Estimates, from a fitted model

For each compound: ML-estimated melting point [kelvin]; ML-estimated bulk modulus [GPa]; ML-estimated heat of formation [eV/atom]
Dy$_{0.2}$Nd$_{0.8}$S$_{0.99}$O$_{0.006}$, 2300 80 -2.28
PtCrP, 1400 170 -0.54
Yb$_{3}$Li$_{5}$Ba$_{2}$F$_{18}$, 1200 64 -3.89
H$_{3}$OV, 830 57 -0.84
Cr$_{1.59}$Pt$_{2.41}$, 2000 220 -0.24
Ni$_{2}$Fe, 1700 180 -0.08
CaAl2Ag6Se7, 1200 50 -0.66
BaLaCl$_{5}$, 1100 34 -2.84
ZnNdRbTe$_{3}$ (Cmcm), 1300 21 -1.24
PdTa$_{5}$ (C2/m), 2200 210 -0.14
CsAu2F3, 610 18 -1.36
ZnMn$_{2}$, 1300 110 -0.08
PtYb$_{2}$, 1500 62 -0.89
Al$_{5}$Mg$_{2}$, 950 62 -0.03
Ag$_{4}$Bi$_{6}$Zr$_{6}$S$_{23}$, 1300 53 -0.96
SnCs$_{8}$O$_{6}$, 930 26 -1.52
K18Ge2PdO14, 1000 37 -1.61
Fe$_{0.01}$Os$_{0.99}$, 3200 410 -0.03
NiCoSe2 (I-42d), 1100 90 -0.35
Pd$_{3}$CN, 1100 140 0.09
Ni$_{0.9}$Au$_{0.1}$, 1600 190 -0.02
In$_{2}$Si$_{4}$CN$_{6}$, 1600 140 -0.78
SmRb$_{3}$Cl$_{6}$ (Fm$\bar{3}$m), 1100 16 -2.41
Sn$_{5}$Cu$_{2}$Mg$_{8}$, 910 51 -0.23
Cs$_{2}$SCl$_{6}$, 760 13 -1.24
ReTeSe, 1600 76 -0.33
IrCrSi, 1900 200 -0.50
osmium(IV) fluoride, 590 28 -1.68
Ta3Rh, 2500 250 -0.34
LaK$_{3}$I$_{6}$, 830 11 -1.69
Lu2SrS4, 2000 71 -2.36
Rb$_{6}$Sm$_{2}$SbBr$_{15}$, 860 13 -1.83